These calculated values have been blurred a little, so none is exact.

The approximate DFT (r2SCAN) energy relative to the main interface site (as an interstitial, in the interface) for Na as an interstitial at the interface of Si0.5Ge0.5 on Si(110) (1.19×10¹⁴ per cm²) (remark: the alloy is an ordered stand-in) is about 0.04 eV.
In the case of Cd in place of Ga or In at the interface of In0.5Ga0.5As on InP(001) (1.43×10¹⁴ per cm²), the energy relative to the main interface site (in place of Ga, in the interior of In0.5Ga0.5As) from approximate DFT (r2SCAN) is about -0.06 eV.
The energy relative to the main interface site (as an interstitial, in the interface) obtained with approximate hybrid DFT (HSE06) for F as an interstitial at the interface of Al0.25Ga0.75N on GaN(0001) (2.85×10¹⁴ per cm²) is about 0.05 eV.
[approximate hybrid DFT (HSE06)] The energy relative to the main interface site (as an interstitial, in the interior of Ge) for Cl in an interfacial interstitial site of the Ge-on-Si(111) heterostructure (1.95 x 10^14 cm^-2) (remark: another sort of site lies lower) is about -0.01 eV.
The energy relative to the main interface site (in place of Si, in the interior of Si) for boron occupying Ge or Si lattice sites at the interface of Si0.5Ge0.5 on (110)-oriented silicon (1.19 x 10^14 cm^-2) (remark: the alloy is an ordered stand-in), according to approximate hybrid DFT (HSE06), is 0.27 eV.
For reference, the approximate DFT (r2SCAN) energy relative to the main interface site (in place of In, in the seventh atomic layer of InP) for Fe in place of Al or In at the interface of In0.5Al0.5As on InP(001) (1.43×10¹⁴ per cm²) is -0.01 eV.
The value we adopt for the approximate DFT (r2SCAN) energy relative to the main interface site (in place of As, in the interior of Al0.5Ga0.5As) of P substituting for As at the Al0.5Ga0.5As/GaAs(001) heterointerface (1.56 x 10^14 cm^-2) is -0.09 eV.
Q: What is the approximate hybrid DFT (HSE06) energy relative to the main interface site (in place of Ga, in the interior of GaAs) for Mn substituting for Al or Ga at the Al0.25Ga0.75As/GaAs(001) interface (1.56 x 10^14 cm^-2)? A: 0.0 eV.
At the approximate DFT (r2SCAN) level, the energy relative to the main interface site (in place of In, in the interior of In0.5Al0.5As) for Sn substituting for Al or In at the In0.5Al0.5As/InP(001) interface (1.43 x 10^14 cm^-2) is -0.01 eV.
The approximate hybrid DFT (HSE06) result for the energy relative to the main interface site (in place of As, in the interior of GaAs) of Sb substituting for As at the Al0.5Ga0.5As/GaAs(001) heterointerface (1.56 x 10^14 cm^-2) is about 0.02 eV.
Approximate hybrid DFT (HSE06) predicts the energy relative to the main interface site (in place of Si, in the interior of Si0.75Ge0.25) for boron occupying Ge or Si lattice sites at the interface of Si0.75Ge0.25 on (001)-oriented silicon (1.69 x 10^14 cm^-2) (remark: the alloy is an ordered stand-in) to be 0.00 eV.
For the energy relative to the main interface site (in place of Ge, in the first atomic layer of Ge) for Sn substituting for Ge at the interface between GaAs and the Ge(001) substrate (1.55 x 10^14 cm^-2), the approximate DFT (r2SCAN) value is about -0.04 eV.
The entry for Zn_Ge or Zn_Si at the Ge/Si(110) interface (1.59 x 10^14 cm^-2) records the approximate hybrid DFT (HSE06) energy relative to the main interface site (in place of Si, in the interior of Si) as 0.87 eV.
As for Sc substituting for Al or Ga at the Al0.25Ga0.75As/GaAs(001) interface (1.56 x 10^14 cm^-2), the energy relative to the main interface site (in place of Ga, in the second atomic layer of Al0.25Ga0.75As) with approximate DFT (r2SCAN) comes out at 0.0 eV.
Using approximate hybrid DFT (HSE06), we find that the energy relative to the main interface site (in place of Ge, in the second atomic layer of Si0.25Ge0.75) for the Ge/Si0.25Ge0.75(001) heterojunction with an interfacial Ge or Si atom replaced by Sb (1.59 x 10^14 cm^-2) (remark: the alloy is an ordered stand-in) is 0.0 eV.
